Wherever a method is named below, the value is a machine-learned estimate of what it would give, not a calculation or measurement. Some random noise has been added.

Property: best-site segregation energy; system: interstitial Mo in the interfacial region of Hf5Ge3/Si(001) (remark: an idealized interface); surrogate r2SCAN value: -2.9 eV.
This section concerns an extra S atom between lattice sites sitting between the PdSi film and the Si(110) surface (remark: an idealized interface), whose dopant segregation energy (best interface site relative to the semiconductor interior, negative if the interface is preferred) in surrogate r2SCAN is -2.60 eV.
The surrogate r2SCAN result for the energy of segregation (dopant at the optimal interface site minus dopant in the semiconductor) of Mg on a host lattice site placed at the TiAl2-on-Si(111) interface (remark: an idealized interface) is -4.0 eV.
Using surrogate HSE06, we find that the attachment energy (one extra neutral interstitial joining a neutral cluster, positive if bound) for interstitial Cr attached to a complex of one vacancy and one Mg on adjoining lattice sites in germanium is about 2.21 eV.
Note that the surrogate HSE06 neutral-interstitial binding energy for the complex formed when the Fe_i defect joins a vacancy whose nearest neighbours include two In in Ge (Fd-3m) is 2.06 eV.
For the segregation energy (final minus initial energy as the dopant leaves the semiconductor interior for the best interface site) of an interface between ScPd3 and Ge(111) containing the C-on-Ge substitution (remark: an idealized interface), surrogate r2SCAN yields -0.69 eV.
Surrogate HSE06 predicts the pair dissociation energy (energy needed to split the neutral pair into isolated neutral defects) for the 1NN complex of Ti at a site normally held by Si with Bi at a site normally held by C in SiC (F-43m) to be about 1.08 eV.
The surrogate HSE06 functional places the binding energy (cost of moving the two defects far apart, all species neutral) for Sn on the Si sublattice with Fe occupying one Ge site as its nearest neighbour in SiGe, ordered as zinc blende (the real alloy is random) at -0.08 eV.
The surrogate r2SCAN number for the segregation energy (best interface site versus semiconductor bulk, negative values favour pile-up) of interstitial Ni at the interface that Ge(111) forms with Zr (remark: an idealized interface) is -1.6 eV.
In surrogate r2SCAN+rVV10, the relaxed work of separation associated with Nb2O5(111) (B-type pentoxide structure) coated with W(110), with Zr at a coverage of 0.93 ML at the boundary (remark: this method failed a lab check: a work of adhesion's change between two substrates) is about 2.7 J/m².
Estimated overall binding energy for a vacancy whose nearest neighbours include one Be and one Sn in germanium (remark: all defects neutral) (surrogate HSE06): 1.2 eV.
The surrogate HSE06 result for the binding energy (neutral pair relative to its separate neutral parts, positive if bound) of an extra Cl atom between lattice sites as a nearest neighbour of interstitial Cl in wurtzite GaN is 0.84 eV.
What does surrogate r2SCAN give for the relaxed separation work of O-ended PdCoO2(0001) (delafossite structure) covered first with Mg at a dose of 7.3e14 cm^-2 and then with Pt(001) (remark: not checked against measurements)? 2.7 J/m2.
Estimated complex binding energy (sum of the two neutral formation energies minus that of the neutral pair) for the Co_Si substitutional defect and substitutional O on the C site in adjacent positions in the SiC (P63mc) lattice (surrogate HSE06): 3.5 eV.
For reference, the surrogate HSE06 interstitial trapping energy for one vanadium atom in an interstitial position added to a vacant site bordered by three Mg in substitutional positions in Ge (remark: all defects neutral) is about 2.6 eV.
Note that the surrogate r2SCAN interfacial dopant segregation energy for a single Sb atom replacing Si in the interfacial region of Cr3Si/Si(001) (remark: an idealized interface) is about -0.45 eV.
Based on surrogate HSE06, the pair binding energy (neutral charge states, negative if unbound) for an extra F atom between lattice sites in the first coordination shell of the Zr_i defect in rutile TiO2 is estimated at about 3.39 eV.
Surrogate HSE06 vacancy-dopant cluster binding energy (amount by which the neutral cluster lies below all its isolated neutral parts) for a cluster of one Sb and two N substituted next to a vacancy in Ge (Fd-3m): 4.53 eV.
